ML-r²SCAN gives glassy SiLaAlOx (Si:La:Al = 67:26:7) (remark: a learned potential made the glass) a formation energy of -3.15 eV/atom.
ML-r²SCAN predicts that glassy Al-Si-O-N (cation ratio Al:Si = 51:49, N/(N+O) = 0.27) (remark: a learned potential made the glass) has a formation energy of -2.44 eV/atom.
ML-r2SCAN+D3 gives glassy As–Te–Se (27 at.% As, 38 at.% Te and 35 at.% Se) (remark: a learned potential made the glass) a formation energy of 0.05 eV/atom.
ML-r²SCAN predicts that glassy Si-Sr-Y-O-N (cation ratio Si:Sr:Y = 49:42:9, N/(N+O) = 0.4) (remark: a learned potential made the glass) has a formation energy of -2.40 eV/atom.
ML-r2SCAN+D3 gives glassy Ga–Se (36 at.% Ga and 64 at.% Se) (remark: a learned potential made the glass) a formation energy of -0.54 eV/atom.
ML-r2SCAN+D3 gives glassy Ca–Si–Sb–Te (23 at.% Ca, 28 at.% Si, 9 at.% Sb and 40 at.% Te) (remark: a learned potential made the glass) a formation energy of -0.53 eV/atom.
ML-r2SCAN+D3 predicts that amorphous Si18Ga11Te44S27 (remark: a learned potential made the glass) has a formation energy of -0.29 eV/atom.
ML-r2SCAN+D3 gives glassy Ge–Si–Te (28 at.% Ge, 13 at.% Si and 59 at.% Te) (remark: a learned potential made the glass) a formation energy of 0.05 eV/atom.
ML-r²SCAN predicts that glassy Si-Al-Ti-O-N (cation ratio Si:Al:Ti = 76:14:10, N/(N+O) = 0.12) (remark: a learned potential made the glass) has a formation energy of -2.68 eV/atom.
ML-r2SCAN+D3 gives glassy Ga–Ge–Te (10 at.% Ga, 42 at.% Ge and 48 at.% Te) (remark: a learned potential made the glass) a formation energy of 0.00 eV/atom.
ML-r2SCAN+D3 gives glassy Ge–Si–Se–S (16 at.% Ge, 5 at.% Si, 31 at.% Se and 48 at.% S) (remark: a learned potential made the glass) a formation energy of -0.17 eV/atom.
ML-r²SCAN gives glassy Si-La-O-N (cation ratio Si:La = 54:46, N/(N+O) = 0.39) (remark: a learned potential made the glass) a formation energy of -2.55 eV/atom.